Surrogate-model predictions

Q: What does surrogate r2SCAN+rVV10 give for RbTmO₂ (10-14) on an Y₃TaO₇ (100) substrate?
A: The work of separation is 1.42 J/m².

Q: What does surrogate r2SCAN+rVV10 give for TiC (100) on a Cu₃TaTe₄ (100) substrate (remark: this method failed a lab check: work of separation)?
A: The work of separation is 0.85 J/m².

Q: What does surrogate r2SCAN+rVV10 give for Pd₃Te₂ (010) on a V (100) substrate?
A: The work of separation is 3.76 J/m².

Task: estimate the surrogate r2SCAN+rVV10 result for NbAs₂ (20-1) on a Ni (100) substrate.
Answer: work of separation 3.34 J/m²

Q: What does surrogate r2SCAN+rVV10 give for Cmcm ZrSi(001) on Pbcn W2C(010)?
A: The work of separation is 4.34 J/m².

Q: What does surrogate r2SCAN+rVV10 give for hexagonal MoTe₂ (0001) on a NbO₂ (100) substrate?
A: The work of separation is 0.26 J/m².

Q: What does surrogate r2SCAN+rVV10 give for Pm-3n V3Si(110) on F-43m BAs(110) (remark: this method failed a lab check: work of separation)?
A: The work of separation is 4.25 J/m².

Task: estimate the surrogate r2SCAN+rVV10 result for hexagonal Co (10-11) on a Cu₃AsS₄ (010) substrate (remark: this method failed a lab check: work of separation).
Answer: work of separation 2.51 J/m²

Task: estimate the surrogate r2SCAN+rVV10 result for ScB₂ (0001) on a BP (111)B substrate (remark: this method failed a lab check: work of separation).
Answer: work of separation 3.72 J/m²

Task: estimate the surrogate r2SCAN+rVV10 result for Hf₂Si (211) on a ThRh₃ (100) substrate.
Answer: work of separation 5.57 J/m²

Q: What does surrogate r2SCAN+rVV10 give for KHoS₂ (10-14) on a KH (110) substrate?
A: The work of separation is 0.62 J/m².

Q: What does surrogate r2SCAN+rVV10 give for Pd(111) on CaSnO3(001) (orthorhombic perovskite structure) (remark: this method failed a lab check: a work of adhesion's change between two substrates)?
A: The work of separation is 1.56 J/m².